{"formula": "film of a-Ta0.6Zr0.4O2.3 on GaN", "xc": "ML-r2SCAN with hybrid band edges", "remark": "a learned potential made the glass; this method failed a lab check", "conduction band offset (CBO, Ta0.6Zr0.4O2.3 relative to GaN) [eV]": 1.32}
{"formula": "film of a-MgSrO2 on 4H-SiC", "xc": "ML-r2SCAN with hybrid band edges", "remark": "a learned potential made the glass; this method failed a lab check", "conduction band offset (CBO, MgSrO2 relative to 4H-SiC) [eV]": -0.22}
{"formula": "film of a-Hf2Tb2O7 on GaN", "xc": "ML-r2SCAN with hybrid band edges", "remark": "a learned potential made the glass; this method failed a lab check; 4f levels left out", "conduction band offset (CBO, Hf2Tb2O7 relative to GaN) [eV]": 1.68}
{"formula": "film of a-Ti0.6Hf0.4O1.45N0.36 on WS2 monolayer", "xc": "ML-r2SCAN with hybrid band edges", "remark": "a learned potential made the glass; this method failed a lab check", "conduction band offset (CBO, Ti0.6Hf0.4O1.45N0.36 relative to WS2) [eV]": 0.37}
{"formula": "amorphous Ca0.9Hf0.1O1.1 on 4H-SiC", "xc": "ML-r2SCAN with hybrid band edges", "remark": "a learned potential made the glass; this method failed a lab check", "conduction band offset (CBO, Ca0.9Hf0.1O1.1 relative to 4H-SiC) [eV]": -0.56}
{"formula": "film of a-Y0.7Be0.3O1.35 on SiGe", "xc": "ML-r2SCAN with hybrid band edges", "remark": "a learned potential made the glass; this method failed a lab check", "conduction band offset (CBO, Y0.7Be0.3O1.35 relative to SiGe) [eV]": 2.33}
{"formula": "film of a-Hf0.8Ba0.2O1.8 on Si3Ge", "xc": "ML-r2SCAN with hybrid band edges", "remark": "a learned potential made the glass; this method failed a lab check", "conduction band offset (CBO, Hf0.8Ba0.2O1.8 relative to Si3Ge) [eV]": 1.94}
{"formula": "film of a-Ti0.6Si0.4O2 on Si", "xc": "ML-r2SCAN with hybrid band edges", "remark": "a learned potential made the glass; this method failed a lab check", "conduction band offset (CBO, Ti0.6Si0.4O2 relative to Si) [eV]": 0.71}
{"formula": "film of a-Hf0.8Lu0.2O1.9 on GaN", "xc": "ML-r2SCAN with hybrid band edges", "remark": "a learned potential made the glass; this method failed a lab check", "conduction band offset (CBO, Hf0.8Lu0.2O1.9 relative to GaN) [eV]": 1.84}
{"formula": "film of a-CaO on MoS2 monolayer", "xc": "ML-r2SCAN with hybrid band edges", "remark": "a learned potential made the glass; this method failed a lab check", "conduction band offset (CBO, CaO relative to MoS2) [eV]": 2.94}
{"formula": "film of a-Ta0.9Sr0.1O2.35 on 4H-SiC", "xc": "ML-r2SCAN with hybrid band edges", "remark": "a learned potential made the glass; this method failed a lab check", "conduction band offset (CBO, Ta0.9Sr0.1O2.35 relative to 4H-SiC) [eV]": 0.34}
{"formula": "film of a-Ga0.9Tb0.1O1.09N0.27 on Si", "xc": "ML-r2SCAN with hybrid band edges", "remark": "a learned potential made the glass; this method failed a lab check; 4f levels left out", "conduction band offset (CBO, Ga0.9Tb0.1O1.09N0.27 relative to Si) [eV]": -0.36}
{"formula": "amorphous Sc0.8Y0.2O1.5 on InGaAs2", "xc": "ML-r2SCAN with hybrid band edges", "remark": "a learned potential made the glass; this method failed a lab check", "conduction band offset (CBO, Sc0.8Y0.2O1.5 relative to InGaAs2) [eV]": 2.77}
{"formula": "film of a-Al0.8B0.2O1.5 on GaAs", "xc": "ML-r2SCAN with hybrid band edges", "remark": "a learned potential made the glass; this method failed a lab check", "conduction band offset (CBO, Al0.8B0.2O1.5 relative to GaAs) [eV]": 2.63}
{"formula": "film of a-La0.6Dy0.4O1.5 on GaN", "xc": "ML-r2SCAN with hybrid band edges", "remark": "a learned potential made the glass; this method failed a lab check; 4f levels left out", "conduction band offset (CBO, La0.6Dy0.4O1.5 relative to GaN) [eV]": 1.56}
{"formula": "film of a-Si0.8Al0.2N1.27 on GaN", "xc": "ML-r2SCAN with hybrid band edges", "remark": "a learned potential made the glass; this method failed a lab check", "conduction band offset (CBO, Si0.8Al0.2N1.27 relative to GaN) [eV]": 1.87}
{"formula": "amorphous Sc0.7Ti0.3O1.65 on 4H-SiC", "xc": "ML-r2SCAN with hybrid band edges", "remark": "a learned potential made the glass; this method failed a lab check", "conduction band offset (CBO, Sc0.7Ti0.3O1.65 relative to 4H-SiC) [eV]": 0.05}
{"formula": "film of a-Mg0.7Hf0.3O1.3 on GaN", "xc": "ML-r2SCAN with hybrid band edges", "remark": "a learned potential made the glass; this method failed a lab check", "conduction band offset (CBO, Mg0.7Hf0.3O1.3 relative to GaN) [eV]": 1.41}
{"formula": "amorphous Al0.9Mg0.1O1.45 on InGaAs2", "xc": "ML-r2SCAN with hybrid band edges", "remark": "a learned potential made the glass; this method failed a lab check", "conduction band offset (CBO, Al0.9Mg0.1O1.45 relative to InGaAs2) [eV]": 2.99}
{"formula": "film of a-TiO1.22N0.52 on Si", "xc": "ML-r2SCAN with hybrid band edges", "remark": "a learned potential made the glass; this method failed a lab check", "conduction band offset (CBO, Ti1O1.22N0.52 relative to Si) [eV]": -0.16}
{"formula": "amorphous Si0.8Sc0.2O1.38N0.35 on GaN", "xc": "ML-r2SCAN with hybrid band edges", "remark": "a learned potential made the glass; this method failed a lab check", "conduction band offset (CBO, Si0.8Sc0.2O1.38N0.35 relative to GaN) [eV]": 3.21}
{"formula": "film of a-B0.5Si0.5O0.39N0.91 on MoS2 monolayer", "xc": "ML-r2SCAN with hybrid band edges", "remark": "a learned potential made the glass; this method failed a lab check", "conduction band offset (CBO, B0.5Si0.5O0.39N0.91 relative to MoS2) [eV]": 2.49}
{"formula": "film of a-Zr0.6Al0.4O1.1N0.47 on GaAs", "xc": "ML-r2SCAN with hybrid band edges", "remark": "a learned potential made the glass; this method failed a lab check", "conduction band offset (CBO, Zr0.6Al0.4O1.1N0.47 relative to GaAs) [eV]": 1.21}
{"formula": "film of a-Ga0.6Zr0.4O1.7 on InAs", "xc": "ML-r2SCAN with hybrid band edges", "remark": "a learned potential made the glass; this method failed a lab check", "conduction band offset (CBO, Ga0.6Zr0.4O1.7 relative to InAs) [eV]": 2.32}